Compound, Functional, Remark, Result
"glassy B–O–H (67 at.% B, 12 at.% O and 21 at.% H, 2.505 g/cm3)", ML-r2SCAN+rVV10, a learned potential made the glass, E-modulus 352 GPa
VTc(111)/CdZnTe2(100) [zincblende (110)] interface, ML-r2SCAN+rVV10, this method failed a lab check, interfacial work of separation 2.2 J/m²
amorphous SiO2/HfO2 with an oxide layer of 75% Tl and 25% Ca, ML-DFT-r2SCAN, a learned potential made the glass; this method failed a lab check; the HfO2 is largely crystalline, shift in threshold voltage -1.11 V
TiGa3 in contact with zinc oxide (0001), ML-r2SCAN with HSE06 band edges, this method failed a lab check, electron injection barrier -0.8 eV